Calculated results with some random noise added

Formula; Case; Functional; Result
polar orthorhombic HfO2; Sr-on-Hf substitution with La occupying one Hf site as its nearest neighbour; approximate HSE06; defect-pair binding energy for La_Hf(-1) + Sr_Hf(0) → La_Hf–Sr_Hf(-1) -0.04 eV
4H-SiC; silicon at a carbon site beside fluorine at a carbon site; approximate HSE06; ε(0/-1) − E_V 2.93 eV